compound  symmetry  case  functional  deepest defect level measured from the nearest band edge [eV]
AgMg₂AlTe₄  I4̄2m, No. 121  Cu atom occupying an Al lattice site  ML-r2SCAN+rVV10, against HSE06's band edges  1.08
CaHfO₃  Pnma, No. 62  interstitial In  ML-r2SCAN, against HSE06's band edges  1.81
NaIrS₂  R3̄m, No. 166  interstitial Ge  ML-r2SCAN+rVV10, against HSE06's band edges  0.98
GeO  P2₁2₁2₁, No. 19  interstitial P  ML-r2SCAN, against HSE06's band edges  0.60